Estimates, from a fitted model

# ML-estimated E_g [eV]
AlBa2CaN3 1.9
ZnGeAg2Se4 1.6
AsSCl 2.7
Ba0.05Sn0.98Te 0.28
ZnGa2S1.33Te2.67 2.0
Rb4BaI6 5.3
SmBi2O4F 2.6
ZnIn2Se1.49Te2.51 1.5
Ag1.9Cs0.1O 1.4
SbOsO 1.1
Bi2Te2O9 2.8
Nb0.3V0.7S4 1.2
In0.3Ga0.7Ag1.75Sb5.75Se11 1.0
Li0.95Na0.05LaSiS4 3.8
MnIn2Ru2S8 0.9
NaNbZnO4 3.8
In4GeSe7 1.7
NaGeP 1.3
LuMgSbO 1.3
Cs4Sn3PbBr12 1.8
Pr0.04Lu0.96PO4 8.6
In0.995Ge0.005Se 1.3
Y0.08Sc0.92N 1.3
K0.05Cs0.95ErZnSe3 2.5